ML estimates for real and hypothetical materials:

Crystal	Space group	Method	Electron DOS effective mass [m0]
calcium aluminum chloride Ca₂AlCl₈	C2/m	ML-DFT-r2SCAN	9
Mg2BeTe3	Cmc21	ML-r2SCAN+rVV10	0.7
magnesium plutonium bromide MgPu₂Br₆	C2/m	ML-r2SCAN+rVV10	10
ScAs₃S₆	P2₁/m	ML-r2SCAN+rVV10	1.0